Estimates, from a fitted model

For each compound: ML-estimated Debye temperature [kelvin]; ML-estimated Young's modulus [GPa]; ML-estimated enthalpy of formation [eV/atom]; ML-estimated thermal conductivity [W/(m K)]; ML-estimated modulus of compression [GPa]
TmAuCu₄: 269, 132, -0.33, 29, 134
Tl₂Si₂Hg₃O₈: 205, 58, -1.58, 1.2, 61
NdPt₂Ge₂: 213, 95, -0.95, 14, 140
Re₀.₁₅Mo₀.₈₅: 432, 345, -0.02, 49, 280
PCu₂Ge₂ (space group I4/mmm, no. 139): 322, 113, -0.06, 32, 94
Mn₅Si₀.₇₄P₀.₂₆B₂: 590, 275, -0.40, 9, 166
Ca₀.₅₁Sr₀.₄₉Cu₃P: 304, 112, -0.47, 25, 84
ZrMnZn2Te2S3: 227, 58, -1.03, 1.2, 46.3
LaPtGe₃: 278, 125, -0.79, 22, 107
TbIrP: 269, 167, -1.24, 7.3, 159
AlH7C6I4: 158, 12.3, -0.10, 2.0, 9.2
LaGe₃As₉Co₄: 375, 179, -0.41, 3.0, 116
AlCo₃N: 500, 255, -0.43, 18, 210
BaBe2.96Eu0.04O4: 546, 163, -3.09, 5.9, 117
Ir₀.₉Sb₀.₇₅₆In₀.₀₈₄Se: 290, 184, -0.52, 5.5, 143
TaNi₂B₂ (space group Cc, no. 9): 480, 347, -0.52, 24, 277
B₂F: 588, 76, -1.26, 27, 34.0
LuV₆P₆: 533, 246, -0.93, 5.5, 151
YNbTiBZr: 329, 137, -0.33, 11, 105
CoWSe₃: 212, 76, -0.46, 3.7, 49.0
LiNiAs: 307, 78, -0.52, 12, 77
RbOs2S6: 213, 67, -0.58, 5.1, 44.5
Zn₀.₆Hg₀.₄Se: 201, 59, -0.58, 1.1, 58
Cd₂In₂Sn₂Sb₃N₃: 218, 63, 0.02, 2.6, 69
B₃S₃O₂ (space group I4/mmm, no. 139): 270, 22.8, -1.36, 8, 11.6
HfNbV: 208, 91, -0.06, 15, 129
CaNi₂Sb₂: 255, 76, -0.57, 30, 80
LuPSe₄: 184, 40.9, -0.93, 2.1, 33.5
YbNi₂Pb₂: 166, 66, -0.31, 20, 77
GaNi5: 416, 205, -0.22, 45, 181
TbRe0.5Ga1.5SiS: 295, 138, -0.92, 9, 97
LiBi2F: 150, 40.1, -1.16, 16, 45.1